Estimates for ideal, clean interfaces

{"formula": "Ag₂SiS₃(001)/ScPtSb(100) interface", "xc": "ML-predicted r2SCAN+rVV10", "ideal work of separation [J/m2]": 1.4}
{"formula": "TaTe₂(20-1)/PtIn₂(110) interface", "xc": "ML-predicted r2SCAN+rVV10", "ideal work of separation [J/m2]": 0.8}
{"formula": "LaMg₃(110)/SrNb₂O₆(010) interface", "xc": "ML-predicted r2SCAN+rVV10", "remark": "this method failed a lab check: work of separation", "ideal work of separation [J/m2]": 1.5}
{"formula": "RbDyS₂(11-20)/Nd₂O₃(01-11) interface", "xc": "ML-predicted r2SCAN+rVV10", "ideal work of separation [J/m2]": 1.2}
{"formula": "AlP(110)/CaMg₂Sb₂(0001) interface", "xc": "ML-predicted r2SCAN+rVV10", "ideal work of separation [J/m2]": 0.9}
{"formula": "Cu(111)/Pt₅Se₄(001) interface", "xc": "ML-predicted r2SCAN+rVV10", "ideal work of separation [J/m2]": 1.9}
{"formula": "Au(110)/ScAlO₃(001) interface", "xc": "ML-predicted r2SCAN+rVV10", "remark": "this method failed a lab check: work of separation", "ideal work of separation [J/m2]": 1}
{"formula": "Im-3m Fe(110) on Fddd RuGa2(001)", "xc": "ML-predicted r2SCAN+rVV10", "remark": "this method failed a lab check: work of separation", "ideal work of separation [J/m2]": 4.2}
{"formula": "WSi₂(001)/Na(100) interface", "xc": "ML-predicted r2SCAN+rVV10", "ideal work of separation [J/m2]": 1.5}
{"formula": "Ag(110)/NbSe₃(001) interface", "xc": "ML-predicted r2SCAN+rVV10", "ideal work of separation [J/m2]": 1.1}
{"formula": "K(110) on VC(001) (rock salt structure)", "xc": "ML-predicted r2SCAN+rVV10", "remark": "this method has passed no lab check, and failed one on pairs that react", "ideal work of separation [J/m2]": 0.8}
{"formula": "YB₄(001)/CaZnF₄(001) interface", "xc": "ML-predicted r2SCAN+rVV10", "remark": "this method failed a lab check: work of separation", "ideal work of separation [J/m2]": 2}
{"formula": "Immm CsS(011) on R-3c Al6Ge5(10-11)", "xc": "ML-predicted r2SCAN+rVV10", "ideal work of separation [J/m2]": 0.5}
{"formula": "cubic TaN(100)/Ca₄Sb₂O(001) interface", "xc": "ML-predicted r2SCAN+rVV10", "remark": "this method failed a lab check: work of separation", "ideal work of separation [J/m2]": 1}
{"formula": "LiOH(001)/K₂HgO₂(001) interface", "xc": "ML-predicted r2SCAN+rVV10", "ideal work of separation [J/m2]": 0.4}
{"formula": "C2/c GdNbO4(110) on P-3m1 ZrS2(0001)", "xc": "ML-predicted r2SCAN+rVV10", "ideal work of separation [J/m2]": 0.5}